Within ML-DD-RSH-CAM with spin-orbit coupling, Mg5O4F2 (Pnnm) is found to have an estimated Eg of 8.84 eV. The (10-10) facet of Y2NiAs2 (P63/mmc) was studied in ML-r²SCAN, where its γ_surf equals 1.34 J/m^2. Within ML-r²SCAN, Nd(HF)(LaF4)2F (P21/m) (remark: without LO-TO splitting) is found to have a highest-frequency Γ mode without LO–TO splitting of 2361 cm^-1. Al5Bi2H10C7 (I-43m) was studied in ML-r2SCAN+rVV10, where its estimated Eg equals 1.00 eV. A Sn atom occupying an As lattice site (Sn_As) in Cs3Ga13As10 (P31) was studied in ML-r2SCAN with HSE06 band edges (remark: further charges may be stable), where its (+1/0) CTL above the VBM equals 0.01 eV. La/InP(001) was studied in ML-r²SCAN, where its interface energy E_int equals -3.84 J/m^2. Within ML-r²SCAN, the (01-13) surface of Hg2Ac3 (P-3m1) is found to have an electron work function of 2.90 eV. TiO2-terminated BaTiO3(001) with an Au(001) overlayer was studied in ML-r2SCAN+rVV10 with HSE06 band edges, where its n-type barrier height equals 0.38 eV. ordered Mg0.25Cd0.5Zn0.25Sb (Pc) was studied in ML-r²SCAN, where its E_f equals -0.14 eV/atom. Li4C3 (C2/m) was studied in ML-DD-RSH-CAM, where its estimated Eg equals 2.18 eV. O vacancy migration in magnesium gallate (P1) (ion charge: -2, path: the easiest) was studied in ML-HSE06 on a learned potential's paths, where its migration energy equals 1.23 eV. Within ML-r2SCAN+rVV10, Y9Al3Ag2I4F9 (Pm-3m) is found to have an estimated Eg of 0.00 eV. Ba migration by the vacancy mechanism in Ba6NiCu (P-31c) (path: the easiest) was studied in ML-r2SCAN on a learned potential's paths, where its migration energy equals 0.40 eV. CoNiSbAsSe2 (P-31m) was studied in ML-r²SCAN, where its resistivity ρ at 300 K equals 42.8 micro-ohm cm. Within ML-r2SCAN+U, CuMg2O3 (Immm) (remark: without LO-TO splitting) is found to have a highest-frequency Γ mode without LO–TO splitting of 576 cm^-1. TaSn2/GaAs(110) was studied in ML-r²SCAN, where its interface energy E_int equals 0.89 J/m^2. The (001) facet of Ba2AlAgSnS6 (P212121) (from the bulk band edges) was studied in ML-HSE06, where its valence band maximum below the vacuum level equals 5.92 eV. amorphous Hf/Zr-doped Al2O3 (14 cation % Hf and 7 cation % Zr) was studied in ML-r2SCAN with HSE06's shift (remark: a learned potential made the glass; this method failed a lab check), where its estimated optical band gap (Tauc) equals 5.76 eV. AgFe(SeO4)2 (C2/m) was studied in ML-r2SCAN+U (remark: without LO-TO splitting), where its highest-frequency Γ mode without LO–TO splitting equals 941 cm^-1. Within ML-HSE06, Ag6InF12 (R-3) is found to have an estimated Eg of 0.00 eV. The (010) facet of MoCuO4 (C2/m) (from the bulk band edges) was studied in ML-HSE06, where its valence band maximum below the vacuum level equals 8.37 eV. Within ML-r²SCAN, copper-zirconium-boron metallic glass (64 at.% Cu, 20 at.% Zr and 16 at.% B) (remark: a learned potential made the glass; the modulus is about 15% above a fully relaxed glass's) is found to have a Young's modulus E of 108 GPa. monolayer SnSe supported on TaS2 was studied in ML-r2SCAN+rVV10, where its rigid work of separation equals 0.45 J/m^2. Within an ML model of a dielectric-dependent hybrid + SOC, PbHf0.25Ti0.75O3/K0.5Ag0.5NbO3 on LaScO3(001) (remark: this method failed a lab check) is found to have a conduction band offset Ec(K0.5Ag0.5NbO3) − Ec(PbHf0.25Ti0.75O3) of -0.33 eV. Within ML-r²SCAN, TlPbTa2O5F3 (P21/c) is found to have an electronic part of the relative permittivity (εel) of 4.12. monolayer arsenene supported on Ag(110) was studied in ML-r2SCAN+rVV10, where its rigid work of separation equals 0.84 J/m^2. TiWGa6 (P4/mmm) was studied in ML-r²SCAN, where its modulus of rigidity equals 87 GPa. Within ML-r2SCAN+rVV10, amorphous Ge/Ga-doped SnO2 (12 cation % Ge and 8 cation % Ga) (remark: a learned potential made the glass) is found to have a density (d) of 6.26 g/cm3. Within ML-r²SCAN, Mg2Au (P-62m) is found to have a K0 of 70 GPa. Within ML-r2SCAN+rVV10, Sn6B3Sb3Ir2S15 (P21) is found to have a valence-band hole effective mass of 1.50 m_0. MoB/ZnO(10-10) was studied in ML-r²SCAN, where its interface energy E_int equals 2.12 J/m^2. Within ML-r²SCAN, the (01-15) facet of Ba2AsI (R-3m) is found to have a valence band maximum below the vacuum level of 3.35 eV.